Compound; Space group; System; Method; Remark; Result
BaCa3Te5Rh6O24; P4/nmm; -; ML-r2SCAN+rVV10; without LO-TO splitting; highest optical phonon frequency at Γ 734 cm-1
cubic SnTe (110) contacted by tetragonal MnIr (112); -; -; ML-r2SCAN+rVV10 with HSE06 band edges; this method failed a lab check; n-type Schottky barrier 0.34 eV
Y2WO6; Pbcn; -; ML-HSE; -; predicted band gap 4.85 eV
CuRu7; Im-3m; -; ML-GGA-PBEsol; -; ΔHf 0.15 eV/atom
TiFeSb; Pnma; (210) surface; ML-r²SCAN; -; meta-GGA (r2SCAN) adsorption energy for *H -0.84 eV
diamond (110) covered by Nb3Ir; -; -; ML-r²SCAN; -; interfacial energy 3.85 J/m²
MnNi6In; P-6m2; -; ML-r²SCAN; -; bulk modulus K 176 GPa
ordered SrGe0.5Si0.5N2; I-4; -; ML-GW (G₀W₀@r2SCAN); -; predicted band gap 5.05 eV
TbTl2V2S8; Cm; thallium-site lead; ML-HSE; "further charges may be stable; 4f levels left out"; (1+/0) CTL above the VBM 1.08 eV
MgGe2Se3 (0 1 0) surface; Immm; -; ML-r²SCAN; -; VBM depth below vacuum 4.67 eV
junction between BaTiO3 and PbHfO3 grown on Ba0.5Pb0.5TiO3(001); -; -; an ML model of a dielectric-dependent hybrid + spin-orbit coupling; this method failed a lab check; Ev(BaTiO3) - Ev(PbHfO3) -0.49 eV
F dissolved in Cu at 500 K; -; -; ML-r²SCAN; -; free energy of grain boundary segregation -0.97 eV
BaSiO3; C2/c; silicon interstitial, at the chemical potential limit most favorable to the defect; ML-r2SCAN with HSE06 band edges; further charges may be stable; defect formation energy with EF halfway between the VBM and CBM 2.02 eV
NaCaBiMoO6; Pna21; (110) surface; ML-r²SCAN; -; VBM depth below vacuum 5.74 eV
junction between Ge and Si0.15625Ge0.78125Sn0.0625 grown on Ge(001); -; -; ML-HSE06 + spin-orbit coupling; this method failed a lab check; Ev(Ge) - Ev(Si0.15625Ge0.78125Sn0.0625) 0.02 eV
In0.5Ga0.5As0.0625Sb0.9375/In0.875Al0.125Sb on InAs0.75P0.25(001); -; -; ML-HSE06 + spin-orbit coupling; this method failed a lab check; Ec(In0.875Al0.125Sb) - Ec(In0.5Ga0.5As0.0625Sb0.9375) 0.10 eV